compound & space group & functional & predicted change in band gap per unit volumetric strain [eV] \\
\hline
Sr4In6CrO16 & I-4m2 & ML-r2SCAN & 0.70 \\
monoclinic Co2K2O3 & No. 14 & ML-r²SCAN+U & -1.72 \\